Machine-learning estimates, not calculations

[surrogate r2SCAN+rVV10] monoclinic CoGe(110) on a rhombohedral HgIn(10-14) substrate: work of separation = 2.22 J m-2
[surrogate r2SCAN+rVV10] tetragonal NbTe4(111) on a hexagonal PbI2(0001) substrate (remark: this method failed a lab check: work of separation): work of separation = 0.21 J m-2
[surrogate r2SCAN+rVV10] tetragonal Nb5Se4(100) on a tetragonal MnGa(001) substrate: work of separation = 1.56 J m-2
[surrogate r2SCAN+rVV10] rhombohedral Ba3W2O9(11-20) on a tetragonal SnO2(101) substrate: work of separation = 0.94 J m-2
[surrogate r2SCAN+rVV10] Fm-3m VN(100) on Fm-3m AgBr(100) (remark: this method failed a lab check: work of separation): work of separation = 0.83 J m-2
[surrogate r2SCAN+rVV10] tetragonal PtS(101) on an orthorhombic antiperovskite Sr3SiO(100) substrate: work of separation = 1.83 J m-2
[surrogate r2SCAN+rVV10] D03 Fe3Al(111) on a hcp Er(0001) substrate: work of separation = 3.33 J m-2
[surrogate r2SCAN+rVV10] Tl(0001) on PdSi(011) (MnP structure) (remark: this method has passed no lab check, and failed one on pairs that react): work of separation = 1.4 J m-2
[surrogate r2SCAN+rVV10] D022 NbGa3(101) on a rhombohedral NaLuS2(10-14) substrate (remark: this method failed a lab check: work of separation): work of separation = 0.88 J m-2
[surrogate r2SCAN+rVV10] tetragonal Fe2B(001) on a hexagonal Nb5N6(10-10) substrate: work of separation = 4.48 J m-2
[surrogate r2SCAN+rVV10] bcc V(100) on a fluorite ThO2(110) substrate (remark: this method failed a lab check: work of separation): work of separation = 1.66 J m-2
[surrogate r2SCAN+rVV10] Pm-3m TmAu(110) on P4/mbm Nb3Si2(110): work of separation = 3.34 J m-2
[surrogate r2SCAN+rVV10] cubic TaC(100) on a tetragonal Ir3Si(101) substrate: work of separation = 3.42 J m-2
[surrogate r2SCAN+rVV10] I-4 ZnIn2Te4(001) on I-42d MgSiAs2(101): work of separation = 1.04 J m-2
[surrogate r2SCAN+rVV10] cubic LaPb3(100) on a tetragonal PtS(101) substrate (remark: this method failed a lab check: work of separation): work of separation = 2.13 J m-2
[surrogate r2SCAN+rVV10] I-43m Pd16S7(110) on Imm2 Cu2SnTe3(010): work of separation = 1.62 J m-2
[surrogate r2SCAN+rVV10] P4/mbm YB4(001) on Fm-3m NdTe(100): work of separation = 2.09 J m-2
[surrogate r2SCAN+rVV10] cubic ScAl3(110) on an α-Al(110) substrate: work of separation = 2.84 J m-2
[surrogate r2SCAN+rVV10] orthorhombic Cu2GeTe3(121) on a tetragonal Mo5Ge3(110) substrate: work of separation = 2.62 J m-2
[surrogate r2SCAN+rVV10] Fm-3m ZrN(100) on Fm-3m TbTe(100): work of separation = 1.04 J m-2
[surrogate r2SCAN+rVV10] Cmmm Nb5B6(010) on F-43m AlP(110) (remark: this method failed a lab check: work of separation): work of separation = 2.86 J m-2
[surrogate r2SCAN+rVV10] tetragonal Ba2HfS4(001) on a tetragonal Ga2AsP(001) [zincblende (100)] substrate: work of separation = 0.61 J m-2
[surrogate r2SCAN+rVV10] cubic CoSi2(110) on an orthorhombic BaPd(111) substrate: work of separation = 2.18 J m-2
[surrogate r2SCAN+rVV10] orthorhombic Ni2Ge(001) on a hexagonal Ru(10-10) substrate: work of separation = 4.34 J m-2
[surrogate r2SCAN+rVV10] cubic MgAg(110) on an orthorhombic RuSb2(110) substrate (remark: this method failed a lab check: work of separation): work of separation = 1.57 J m-2
[surrogate r2SCAN+rVV10] P63/mmc Ti2GaC(0001) on P-3m1 La2O3(01-11) (remark: this method failed a lab check: work of separation): work of separation = 1.81 J m-2
[surrogate r2SCAN+rVV10] β-Mn-type Mo3Al2C(110) on an α-Al(110) substrate: work of separation = 3.2 J m-2
[surrogate r2SCAN+rVV10] P63/mcm Zr5Si3(10-10) on R-3c InF3(01-12) (remark: this method failed a lab check: work of separation): work of separation = 3.6 J m-2
[surrogate r2SCAN+rVV10] cubic Ir3Ge7(110) on a hexagonal BaNiO3(10-10) substrate (remark: this method failed a lab check: work of separation): work of separation = 0.82 J m-2
[surrogate r2SCAN+rVV10] D03 Fe3Al(110) on an orthorhombic CuTe(001) substrate: work of separation = 1.32 J m-2
[surrogate r2SCAN+rVV10] rock-salt MgO(100) on a cubic CaSe(100) substrate: work of separation = 0.4 J m-2
[surrogate r2SCAN+rVV10] P-AuBr(001) on a hexagonal perovskite Ba5Ta4O15(0001) substrate: work of separation = 0.26 J m-2